Machine-learning estimates, not calculations

crystal, space group, case, method, migration barrier [eV]
SiC, "P63mc, no. 186", "Cu interstitial migration, 4H, q=-1", ML-r2SCAN, 1.53